At the ML-r2SCAN meta-GGA level, BaSc2CdO5 (P4/mbm) shows a Debye temperature θD from the average phonon frequency of 572 K. At the ML-r2SCAN meta-GGA level, Cs8K3Rb2H13 (I4/mmm) shows a Debye temperature θD from the average phonon frequency of 580 K. At the ML-r2SCAN meta-GGA level, BaCu2SnS4 (P3121) shows a Debye temperature θD from the average phonon frequency of 333 K. According to ML-r2SCAN meta-GGA, Cr2(CO2)3 (R-3c) has a Debye temperature θD from the average phonon frequency of 1106 K. According to ML-r2SCAN+U, MgMnF4 (Cmmm) has a Debye temperature θD from the average phonon frequency of 537 K. According to ML-r2SCAN meta-GGA, Zn2InVN4 (P1) has a Debye temperature θD from the average phonon frequency of 718 K. At the ML-r2SCAN meta-GGA level, CuRhGa (P4/nmm) shows a Debye temperature θD from the average phonon frequency of 312 K. According to ML-r2SCAN+U, Ca2NiLiO6 (R-3) has a Debye temperature θD from the average phonon frequency of 690 K. At the ML-r2SCAN+U level, CrSnTeO6 (P42nm) shows a Debye temperature θD from the average phonon frequency of 775 K. At the ML-r2SCAN meta-GGA level, LaGeAlSe5 (P31) shows a Debye temperature θD from the average phonon frequency of 303 K. At the ML-r2SCAN meta-GGA level, CaZnBr3 (Pnma) shows a Debye temperature θD from the average phonon frequency of 213 K. According to ML-r2SCAN meta-GGA, Sc4In2O9 (P-3c1) has a Debye temperature θD from the average phonon frequency of 678 K.